A fitted model's guesses for possibly hypothetical materials.

According to ML-HSE, a substitutional antimony impurity at the germanium site in tetragonal ZnBeGe2N4 in #82 (remark: further charges may be stable) has a donor level (+/0) above Ev of 3.44 eV. At the ML-HSE level, a substitutional nitrogen impurity at the sulfur site in trigonal Y2O2S (yttrium oxysulfide) in #164 (remark: further charges may be stable) shows a donor level (+/0) above Ev of 0.87 eV. At the ML-r²SCAN+rVV10 with HSE06 band edges level, a substitutional yttrium impurity at the potassium site in cubic cesium potassium antimonide (remark: further charges may be stable) shows a donor level (+/0) above Ev of 1.66 eV. According to ML-HSE, a substitutional sulfur impurity at the chlorine site in rhombohedral Mg2BrCl3 in #166 (remark: further charges may be stable) has a donor level (+/0) above Ev of 1.31 eV. At the ML-DD-RSH-CAM level, a substitutional antimony impurity at the germanium site in cubic In2Ge2O7 (indium germanate) in #227 (remark: further charges may be stable) shows a donor level (+/0) above Ev of 4.18 eV. At the ML-DD-RSH-CAM level, a lithium-site vacancy in tetragonal LiAlGe2P4 in #82 (remark: further charges may be stable) shows a donor level (+/0) above Ev of 0.21 eV. At the ML-r²SCAN+rVV10 with HSE06 band edges level, interstitial H in TiS2 in P-3m1 (remark: further charges may be stable) shows a donor level (+/0) above Ev of 0.60 eV. At the ML-PBE0 level, a substitutional carbon impurity at the nitrogen site in hexagonal BN (boron nitride) in #194 (remark: further charges may be stable) shows a donor level (+/0) above Ev of 0.44 eV.